glassy SiN:H (43 at.% Si, 44 at.% N and 13 at.% H, ρ = 2.250 g/cm³); ML-r2SCAN (remark: a learned potential made the glass); static k value: 7.22
glassy silicon-sulfur (45 at.% Si and 55 at.% S); ML-r2SCAN (remark: a learned potential made the glass); static k value: 5.99
amorphous Bi56Lu25Ti19 oxide; ML-r2SCAN (remark: a learned potential made the glass); static k value: 22.8
a-Si₀.₆₂P₀.₃₈O₂.₁₉; ML-r2SCAN (remark: a learned potential made the glass); static k value: 4.23
amorphous Zr69Lu31 oxide; ML-r2SCAN (remark: a learned potential made the glass); static k value: 21.0
glassy Sn$_{12.5}$In$_{9.4}$Ga$_9$Zn$_{8.2}$O$_{60.9}$; ML-r2SCAN (remark: a learned potential made the glass); static k value: 14.4
amorphous Y23Si13Te44Se20; ML-r2SCAN (remark: a learned potential made the glass); static k value: 15.8
amorphous Si64Zn21W15 oxide; ML-r2SCAN (remark: a learned potential made the glass); static k value: 5.63